Estimates from a network trained on simulations.

compound, symmetry, functional, estimated band gap with SOC [eV]
CdTe4Zr, P2/m, ML-r2SCAN+rVV10, 0.00
ZrTi2GeSe8, Immm, ML-HSE, 0.17